These calculated values have been blurred a little, so none is exact

approximate HSE06 run on monoclinic zirconium dioxide (P2₁/c, monoclinic), Zr-site Si (Si_Zr) finished: ε(0/-1) − Ev = 4.9 eV
approximate HSE06 run on wurtzite beryllia, F–F complex (F_O–F_O) finished: association energy ((F_O-F_O)⁰ from F_O⁻¹ + F_O⁺¹, energy cost of separating the pair) = 1.06 eV
approximate HSE06 run on orthorhombic hafnia (Pca2₁, orthorhombic), F–N complex (F_O–N_O) finished: ε(+2/+1) − Ev = 1.93 eV
approximate r2SCAN run on bulk 2H-tungsten disulphide, Co interstitial migration, 1+ charge state, unpaired electrons: 2 finished: migration barrier within the (0 0 1) plane = 0.61 eV